Estimated by a model fitted to DFT

formula, symmetry, system, method, binding energy (positive if they attract) (S_C(0) + Fe_i(-1) → S_C–Fe_i(-1)) [eV]
C, Fd-3m, Fe_i-S_C associate, ML-predicted HSE06, 2.85